Nd2MgTiSe6 (P21/c) by ML-r²SCAN => isochoric specific heat at 298 K 0.286 J/(g K)
zinc gallium selenide (P21/m) by ML-r²SCAN => isochoric specific heat at 298 K 0.318 J/(g K)
Ra2GaSbO6 (Fm-3m) by ML-r²SCAN => isochoric specific heat at 298 K 0.283 J/(g K)
CuCrTeO6 (Cc) by ML-r²SCAN => isochoric specific heat at 298 K 0.487 J/(g K)
Cd3ZnTe4 (P-43m) by ML-r2SCAN+rVV10 => isochoric specific heat at 298 K 0.212 J/(g K)
Ca8Sb2AsPO2 (P1) by ML-r²SCAN => isochoric specific heat at 298 K 0.457 J/(g K)
Cd3Si2PbSe6S2 (R3) by ML-r2SCAN+rVV10 => isochoric specific heat at 298 K 0.282 J/(g K)
Fe2Pd2O7 (Fd-3m) by ML-r²SCAN => isochoric specific heat at 298 K 0.463 J/(g K)
Pd5MgS (P4/mmm) by ML-r²SCAN => isochoric specific heat at 298 K 0.276 J/(g K)
lead phosphate (C2/c) by ML-r²SCAN => isochoric specific heat at 298 K 0.288 J/(g K)
Rb2NaInP2 (Ibam) by ML-r2SCAN+rVV10 => isochoric specific heat at 298 K 0.380 J/(g K)
Ba2HgThS5 (Cmc21) by ML-r2SCAN+rVV10 => isochoric specific heat at 298 K 0.246 J/(g K)